Read every value below as a machine-learned estimate of what the stated method would give, not as a calculation or measurement. Some random noise has been added.

The attachment energy (one extra neutral interstitial joining a neutral cluster, positive if bound) for the complex formed when interstitial Hf joins a cluster of three As substituted next to a vacancy in silicon, according to ML-predicted HSE06, is 3.0 eV.
The entry for a defect pair in Ge (Fd-3m) with one C atom in place of a host Ge atom next to interstitial Al records the ML-predicted HSE06 pairing energy (isolated neutral defects minus neutral pair, positive if bound) as 1.51 eV.
The ML-predicted r2SCAN result for the dopant segregation energy (best interface site relative to the semiconductor interior, negative if the interface is preferred) of one Ti atom in an interstitial position at an interface site in the Zn/Si(110) stack (remark: an idealized interface) is -2.02 eV.
For a system consisting of a single F interstitial at the interface of Si(001) with an overlayer of Ni3Sn4 (remark: an idealized interface), the ML-predicted r2SCAN bulk-to-interface segregation energy is -1.81 eV.
Turning to one Ru atom in place of a host Zn atom as a nearest neighbour of Ti at a site normally held by Zn in zinc-blende ZnTe, the ML-predicted HSE06 complex binding energy (sum of the two neutral formation energies minus that of the neutral pair) amounts to 1.1 eV.
With the ML-predicted HSE06 functional, the pair binding energy for Sc occupying one Mo site adjacent to a vacancy on the Se sublattice in monolayer MoSe2 (remark: all defects neutral) works out to about 1.4 eV.
Within the ML-predicted r2SCAN approximation, the segregation energy (final minus initial energy as the dopant leaves the semiconductor interior for the best interface site) for Sn on a host lattice site at the interface of Ni3Ge (Cu3Au type) on Si(001) (remark: an idealized interface) takes the value -0.41 eV.
Within the ML-predicted r2SCAN approximation, the segregation energy (final minus initial energy as the dopant leaves the semiconductor interior for the best interface site) for B substituting for Si at an interface site in the RhBi (relaxed from COD 9008914)/Si(001) stack (remark: an idealized interface) takes the value -0.8 eV.
Our ML-predicted r2SCAN+rVV10 estimate of the relaxed work of separation (cost per unit area of detaching the film, with the impurity on the more favourable face) for a layer of Mg(0001) on a substrate of Ti2N(111) (anti-rutile structure) with C impurities at 1.2e15 cm⁻² sandwiched between them (remark: this method has passed no lab check, and failed one on pairs that react) is 2.1 J/m².
With exchange and correlation described by ML-predicted HSE06, the pair binding strength (energy by which the neutral pair lies below its separate neutral constituents) for Ga at a site normally held by Si directly beside Cu at a site normally held by Ge in SiGe, ordered as zinc blende (the real alloy is random) is about 0.3 eV.
This section concerns Cl at a site normally held by Te immediately neighbouring the B_i defect in zinc-blende CdTe, whose pair stabilization energy (energy saved by combining two neutral defects into a neutral complex) in ML-predicted HSE06 is 1.1 eV.
The table lists the ML-predicted r2SCAN relaxed work of adhesion for B-ended aluminium diboride-type TiB2(0001) coated with Pt(111), with 9.0e14 atoms/cm² of H at the boundary (remark: not checked against measurements) as 0.9 J/m2.
The ML-predicted HSE06 prediction for the complex binding energy (sum of the two neutral formation energies minus that of the neutral pair) of the nearest-neighbour pair of H substituting for Ge and a single Li atom replacing Ge in Ge (Fd-3m) is 1.7 eV.
For the solute segregation energy (energy with the dopant at its preferred interface site less that with it in the semiconductor) for the ZrGe2/SiGe(001) interface with a single Cl interstitial (remark: an idealized interface), the ML-predicted r2SCAN value is -3.9 eV.
For a complex of Si at a site normally held by Te and an extra Co atom between lattice sites at nearest-neighbour separation in CdTe (F-43m), the pair binding strength (energy by which the neutral pair lies below its separate neutral constituents) at the ML-predicted HSE06 level of theory is 2.3 eV.
Here the dopant segregation energy (positive if the dopant prefers the semiconductor interior to every interface site) for a single P atom replacing Si at an interface site in the RuO2/Si(001) stack (remark: an idealized interface) is given by ML-predicted r2SCAN as -1.28 eV.
